Estimates for ideal, clean interfaces

| Compound | Method | Remark | Result |
|---|---|---|---|
| Si (110) with an YB2 (10-11) overlayer | ML-predicted r2SCAN+rVV10 | this method failed a lab check: work of separation | work of separation per unit area 2.81 J m-2 |
| La (001)/Ti-terminated Ti5Si3 (0001) | ML-predicted r2SCAN+rVV10 | this method has passed no lab check, and failed one on pairs that react | interface separation energy 2.49 J m-2 |
| CaGa4O7 (20-1) with a TaB2 (10-11) overlayer | ML-predicted r2SCAN+rVV10 | this method failed a lab check: work of separation | work of separation per unit area 1.25 J m-2 |
| Au (111)/OsO2 (101) | ML-predicted r2SCAN+rVV10 | this method has passed no lab check, and failed one on pairs that react | interface separation energy 1.4 J m-2 |
| P63/mmc Ti2AlN(0001) on Pbcn V2C(010) | ML-predicted r2SCAN+rVV10 | - | work of separation per unit area 4.97 J m-2 |
| KAgO (101) with a BaMoO3 (111) overlayer | ML-predicted r2SCAN+rVV10 | this method failed a lab check: work of separation | work of separation per unit area 1.49 J m-2 |
| LuIr2 (100) with a NbPd3 (001) overlayer | ML-predicted r2SCAN+rVV10 | - | work of separation per unit area 5.14 J m-2 |
| BaAgSb (11-20) with a LiPd (0001) overlayer | ML-predicted r2SCAN+rVV10 | this method failed a lab check: work of separation | work of separation per unit area 1.72 J m-2 |